This document contains no calculations or measurements, only machine-learned estimates of what each named method would give. Some random noise has been added.

In this work, the interface segregation energy (lowest-energy interface site minus semiconductor bulk site) for a single palladium interstitial where Nb (bcc) meets Si (100) (remark: an idealized interface) at the ML-estimated r2SCAN level is -1.92 eV.
For an interstitial iron atom at the Mo<sub>3</sub>Si/Si (110) interface (remark: an idealized interface), the bulk-to-interface transfer energy (dopant energy at the best interface site minus that in the semiconductor) at the ML-estimated r2SCAN level of theory is -3.64 eV.
The ML-estimated r2SCAN data give the segregation energy (energy change on moving the dopant from inside the semiconductor to its most stable interface site) for a single tellurium atom replacing Si sitting between the ScPd<sub>3</sub> film and the Si (100) surface (remark: an idealized interface) as about -1.6 eV.
With the ML-estimated r2SCAN functional, the solute segregation energy (energy with the dopant at its preferred interface site less that with it in the semiconductor) for a substitutional zinc atom at the plane of contact between TiIr and Si (110) (remark: an idealized interface) works out to -2.1 eV.
At the ML-estimated r2SCAN level, the energy of segregation (dopant at the optimal interface site minus dopant in the semiconductor) for the Al_i defect at the plane of contact between CrGe and Si (111) (remark: an idealized interface) is -1.9 eV.
